Machine-learning estimates, not calculations

Within surrogate HSE06, the Fe-Ga pair (Fe_i–Ga_Mg) in magnesium oxide (MgO) (remark: shallow levels aren't counted) is found to have a (2+/3+) level's depth below the conduction band minimum of 4.23 eV. Within ML-predicted HSE06, B on Si's site next to interstitial N in 4H-SiC in P63mc (remark: shallow levels aren't counted) is found to have a (0/1+) level's depth below the conduction band minimum of 2.29 eV. The Be-vacancy pair (Be_i–v_Hf) in hafnium oxide (HfO2) in Pca2_1, #29 was studied in surrogate HSE06 (remark: shallow levels aren't counted), where its (0/1+) level's depth below the conduction band minimum equals 4.82 eV. The Fe-Fe pair (Fe_i–Fe_Si) in ZrSiO4 in I4_1/amd, #141 was studied in estimated HSE06 (remark: shallow levels aren't counted), where its (0/1+) level's depth below the conduction band minimum equals 3.63 eV.